ML estimates for possibly hypothetical materials (not simulated directly).

Calculations on a missing Ba atom (VBa) in trigonal BaSi4Te9 [#150] (optimal growth conditions for forming the defect) with ML-r2SCAN with HSE06 band edges (remark: further charges may be stable) yield a formation energy with Fermi level in mid gap of 0.84 eV.
With ML-r2SCAN with HSE06 band edges, we obtain for Li replacing Mg (LiMg) in orthorhombic MgO2Sr [#63] (optimal growth conditions for forming the defect) (remark: further charges may be stable) a formation energy with Fermi level in mid gap of -0.45 eV.
With ML-r2SCAN with HSE06 band edges, we obtain for a native O interstitial (O_i) in trigonal CaCsO8ReW [#156] (optimal growth conditions for forming the defect) (remark: further charges may be stable) a formation energy with Fermi level in mid gap of 2.30 eV.
Calculations on O vacancy in CaV2O6 [C222] (in the growth that favours it most) with ML-r2SCAN with HSE06 band edges (remark: further charges may be stable) yield a formation energy with Fermi level in mid gap of 0.70 eV.
Calculations on interstitial Ag (Ag_i) in monoclinic ordered CuInSe0.5S1.5 [#5] with an ML model of the study of a defect (r2SCAN, against HSE06's band edges) (remark: further charges may be stable) yield a defect's formation energy in mid-gap, under the growth that favours it of 1.40 eV.
With ML-r2SCAN with HSE06 band edges, we obtain for K on Ba's site in Ba2SiO4 [Pnma] (in the growth that favours it most) (remark: further charges may be stable) a formation energy with Fermi level in mid gap of -1.22 eV.
Calculations on P on S's site in MgSb2S4 [Pnma] (in the growth that favours it most) with ML-r2SCAN+rVV10 with HSE06 band edges (remark: further charges may be stable) yield a formation energy with Fermi level in mid gap of 1.13 eV.
Calculations on interstitial N (N_i) in tetragonal P2S6Zr [#84] (optimal growth conditions for forming the defect) with ML-r2SCAN with HSE06 band edges (remark: further charges may be stable) yield a formation energy with Fermi level in mid gap of 2.33 eV.
With ML-r2SCAN with HSE06 band edges, we obtain for Ge replacing B (GeB) in orthorhombic B5O12Tm3 [#53] (optimal growth conditions for forming the defect) (remark: further charges may be stable) a formation energy with Fermi level in mid gap of 1.55 eV.
With ML-r2SCAN with HSE06 band edges, we obtain for P replacing Si (PSi) in monoclinic Ba2Si3O8 (dibarium trisilicate) [#4] (optimal growth conditions for forming the defect) (remark: further charges may be stable) a formation energy with Fermi level in mid gap of 0.30 eV.
With ML-r2SCAN+rVV10 with HSE06 band edges, we obtain for C replacing Sb (CSb) in rhombohedral BiSbTe3 [#160] (optimal growth conditions for forming the defect) (remark: further charges may be stable) a formation energy with Fermi level in mid gap of 3.04 eV.
With ML-r2SCAN with HSE06 band edges, we obtain for P replacing Si (PSi) in monoclinic Al2O11Si2Zn4 [#5] (optimal growth conditions for forming the defect) (remark: further charges may be stable) a formation energy with Fermi level in mid gap of -0.47 eV.
With an ML model of the study of a defect (r2SCAN, against HSE06's band edges, with one trapped carrier's self-interaction removed), we obtain for Lu replacing Zr (LuZr) in monoclinic ZrO2 (zirconium dioxide) [#14] (remark: further charges may be stable) a defect's formation energy in mid-gap, under the growth that favours it of -0.02 eV.
With ML-r2SCAN+rVV10 with HSE06 band edges, we obtain for Mg replacing In (MgIn) in rhombohedral CdInSbTe [#160] (optimal growth conditions for forming the defect) (remark: further charges may be stable) a formation energy with Fermi level in mid gap of 0.73 eV.
With ML-r2SCAN with HSE06 band edges, we obtain for a missing Ti atom (VTi) in trigonal S6Sc2SrTi [#162] (optimal growth conditions for forming the defect) (remark: further charges may be stable) a formation energy with Fermi level in mid gap of 2.45 eV.
With ML-r2SCAN with HSE06 band edges, we obtain for a missing Ir atom (VIr) in monoclinic GeIrS [#14] (optimal growth conditions for forming the defect) (remark: further charges may be stable) a formation energy with Fermi level in mid gap of 3.05 eV.
Calculations on Al replacing Mn (AlMn) in tetragonal MnF2 (manganese difluoride) [#136] (optimal growth conditions for forming the defect) with ML-r2SCAN with HSE06 band edges (remark: further charges may be stable) yield a formation energy with Fermi level in mid gap of 1.04 eV.
With ML-r2SCAN+rVV10 with HSE06 band edges, we obtain for Ba replacing Rb (BaRb) in cubic IORb3 [#221] (optimal growth conditions for forming the defect) (remark: further charges may be stable) a formation energy with Fermi level in mid gap of 0.65 eV.
With ML-r2SCAN with HSE06 band edges, we obtain for interstitial Cl (Cl_i) in monoclinic BaGeO8P2 [#12] (optimal growth conditions for forming the defect) (remark: further charges may be stable) a formation energy with Fermi level in mid gap of 3.23 eV.
With ML-r2SCAN with HSE06 band edges, we obtain for La replacing B (LaB) in monoclinic AlB2O6Y [#15] (optimal growth conditions for forming the defect) (remark: further charges may be stable) a formation energy with Fermi level in mid gap of 4.20 eV.
With ML-r2SCAN+rVV10 with HSE06 band edges, we obtain for Ra vacancy in RaSr2Se3 [P-3m1] (in the growth that favours it most) (remark: further charges may be stable) a formation energy with Fermi level in mid gap of 0.79 eV.
Calculations on interstitial O in CdSb2 [I4122] with an ML model of the study of a defect (r2SCAN+rVV10, against HSE06's band edges) (remark: further charges may be stable) yield a defect's formation energy in mid-gap, under the growth that favours it of 1.06 eV.
With ML-r2SCAN with HSE06 band edges, we obtain for Mn replacing Hf (MnHf) in monoclinic HfMo2O8 (hafnium molybdate) [#15] (optimal growth conditions for forming the defect) (remark: further charges may be stable) a formation energy with Fermi level in mid gap of 1.89 eV.
With ML-r2SCAN with HSE06 band edges, we obtain for interstitial H (H_i) in rhombohedral LiSbF6 (lithium hexafluoroantimonate(V)) [#148] (optimal growth conditions for forming the defect) (remark: further charges may be stable) a formation energy with Fermi level in mid gap of 0.08 eV.
With ML-r2SCAN with HSE06 band edges, we obtain for a missing Mg atom (VMg) in orthorhombic CuLaMgSSe2 [#63] (optimal growth conditions for forming the defect) (remark: further charges may be stable) a formation energy with Fermi level in mid gap of 0.53 eV.
Calculations on O replacing Te (OTe) in cubic AlPTe [#198] (optimal growth conditions for forming the defect) with ML-r2SCAN with HSE06 band edges (remark: further charges may be stable) yield a formation energy with Fermi level in mid gap of 2.74 eV.
With ML-r2SCAN with HSE06 band edges, we obtain for O replacing P (OP) in monoclinic AsPSiTe [#9] (optimal growth conditions for forming the defect) (remark: further charges may be stable) a formation energy with Fermi level in mid gap of 2.35 eV.
Calculations on C replacing Bi (CBi) in orthorhombic Bi2InRb3 [#72] (optimal growth conditions for forming the defect) with ML-r2SCAN with HSE06 band edges (remark: further charges may be stable) yield a formation energy with Fermi level in mid gap of 3.93 eV.
Calculations on Al on In's site in In2SnTe [I-42d] with an ML model of the study of a defect (r2SCAN+rVV10, against HSE06's band edges) (remark: further charges may be stable) yield a defect's formation energy in mid-gap, under the growth that favours it of 0.29 eV.
With ML-r2SCAN with HSE06 band edges, we obtain for a missing N atom (VN) in monoclinic C10H12MnN2O8S2 [#14] (optimal growth conditions for forming the defect) (remark: further charges may be stable) a formation energy with Fermi level in mid gap of 1.47 eV.
With ML-r2SCAN with HSE06 band edges, we obtain for a native Ca interstitial (Ca_i) in cubic Ca6O8Zr [#225] (optimal growth conditions for forming the defect) (remark: further charges may be stable) a formation energy with Fermi level in mid gap of -2.34 eV.
Calculations on Be on the Al site (BeAl) in orthorhombic Al2BeTe4 [#38] (optimal growth conditions for forming the defect) with ML-r2SCAN+rVV10 with HSE06 band edges (remark: further charges may be stable) yield a formation energy with Fermi level in mid gap of -0.05 eV.